{"formula": "Ba2GaRuPt", "sg": "R-3m", "xc": "ML-r²SCAN+rVV10", "plasma frequency [eV]": 3.05}